Neural-network predictions for real and hypothetical materials (not first-principles results):

NaGdHgCl6 (P312), (11-20) surface, from the bulk band edges
functional: ML-DFT (r2SCAN)
electron affinity: 4.62 eV

BaSrO4 (P6322), (10-10) surface, from the bulk band edges
functional: ML-hybrid DFT (HSE06)
electron affinity: 0.26 eV